| Crystal | Method | Remark | Ideal work of separation (W<sub>sep</sub>) [J/m2] |
|---|---|---|---|
| NiAl(110) on HfGeO4(001) (scheelite structure) | ML-r²SCAN+rVV10 | this method failed a lab check | 1.05 |
| Tl(0001) on Sr-ended SrHfO3(101) (orthorhombic perovskite structure) | ML-r²SCAN+rVV10 | this method failed a lab check | 0.60 |
| V(110) bonded to FeB-structured ZrSi(210) | ML-r²SCAN+rVV10 | this method failed a lab check | 3.88 |
| Zn(0001) bonded to cubic perovskite-structured KTaO<sub>3</sub>(110) | ML-r²SCAN+rVV10 | this method failed a lab check | 0.53 |
| Pb(111) bonded to orthorhombic perovskite-structured YAlO<sub>3</sub>(010) | ML-r²SCAN+rVV10 | this method failed a lab check | 1.20 |
| Pt(001) on NiSi(111) (MnP structure) | ML-r²SCAN+rVV10 | this method failed a lab check | 4.49 |
| Ba(110) bonded to trigonal boria-structured B<sub>2</sub>O<sub>3</sub>(01−11) | ML-r²SCAN+rVV10 | this method failed a lab check | 0.75 |
| Ni(111) on Ta2O5(110) (B-type pentoxide structure) | ML-r²SCAN+rVV10 | this method failed a lab check | 1.39 |
| Fe(110) on C(110) (diamond structure) | ML-r²SCAN+rVV10 | this method failed a lab check | 5.15 |
| RuAl(110) bonded to olivine-structured BeAl<sub>2</sub>O<sub>4</sub>(100) | ML-r²SCAN+rVV10 | this method failed a lab check | 1.72 |
| Re(0001) on WO2(111) (tugarinovite structure) | ML-r²SCAN+rVV10 | this method failed a lab check | 2.43 |
| Ir(111) bonded to anti-CdI2-structured Nb<sub>2</sub>C(0001) | ML-r²SCAN+rVV10 | this method failed a lab check | 6.28 |
| Au(001) bonded to Al-terminated 211 MAX-structured Ti<sub>2</sub>AlC(0001) | ML-r²SCAN+rVV10 | this method failed a lab check | 3.21 |
| Pd(111) bonded to Si-terminated W5Si3-structured Mo<sub>5</sub>Si<sub>3</sub>(110) | ML-r²SCAN+rVV10 | this method failed a lab check | 4.02 |
| Tl(0001) bonded to rock salt-structured KCl(001) | ML-r²SCAN+rVV10 | this method failed a lab check | 0.24 |
| TiN(001) on RuO2(101) (rutile structure) | ML-r²SCAN+rVV10 | this method failed a lab check | 2.64 |
| Ru(0001) on Si2N2O(010) (sinoite structure) | ML-r²SCAN+rVV10 | this method failed a lab check | 2.50 |
| Ga(010) bonded to FeSi-structured RhSi(001) | ML-r²SCAN+rVV10 | this method failed a lab check | 2.13 |
| Pb(111) bonded to TiO<sub>2</sub>(001) (brookite type) | ML-r²SCAN+rVV10 | this method failed a lab check | 0.46 |
| Pt<sub>3</sub>Sn(111) bonded to scheelite-structured LiYF<sub>4</sub>(112) | ML-r²SCAN+rVV10 | this method failed a lab check | 0.46 |
| Ir(001) on LaGaO3(120) (orthorhombic perovskite structure) | ML-r²SCAN+rVV10 | this method failed a lab check | 1.84 |
| Cu(111) bonded to Ta-terminated 211 MAX-structured Ta<sub>2</sub>AlC(0001) | ML-r²SCAN+rVV10 | this method failed a lab check | 4.43 |
| Sr(111) on Sn-ended SrSnO3(010) (orthorhombic perovskite structure) | ML-r²SCAN+rVV10 | this method failed a lab check | 3.00 |
| Rh(001) bonded to orthorhombic perovskite-structured LaInO<sub>3</sub>(010) | ML-r²SCAN+rVV10 | this method failed a lab check | 2.47 |